Machine-learning estimates, not calculations

hafnon (HfSiO4), Be on the Hf site paired with In on the Hf site by ML-predicted HSE06 (remark: shallow levels aren't counted) => position of the -2/-3 level above the VBM 1.82 eV
β-Ga2O3, N on O's site next to interstitial Fe by ML-estimated HSE06 (remark: shallow levels aren't counted) => +3/+2 level relative to the VBM 1.05 eV
α-quartz SiO2, Li interstitial directly beside As substituting for Si by estimated HSE06 (remark: shallow levels aren't counted) => transition level for 0/-2 relative to the VBM 7.29 eV
monoclinic ZrO2, arsenic replacing a zirconium atom next to scandium on the zirconium site by ML-predicted HSE06 (remark: shallow levels aren't counted) => -2/-4 level, VBM-referenced 4.78 eV
α-Al2O3, Sr_Al-N_i complex by ML-predicted HSE06 (remark: shallow levels aren't counted) => ε(+3/+2) − E_V 0.05 eV
ZB GaAs, nearest-neighbor pair of a V_As vacancy and a Ta_Ga substitution by surrogate HSE06 (remark: shallow levels aren't counted) => thermodynamic charge transition level (0/-1) from the valence band 1.01 eV
diamond cubic Si, nearest-neighbour configuration of the As-on-Si substitution and an extra Cr atom between lattice sites by ML-predicted HSE06 (remark: shallow levels aren't counted) => E(+1/0) − E_VBM 1.1 eV
c-BN, complex of Hf in place of one B atom and a Li_i interstitial by ML-estimated HSE06 (remark: shallow levels aren't counted) => 0/-1 level relative to the VBM 5.69 eV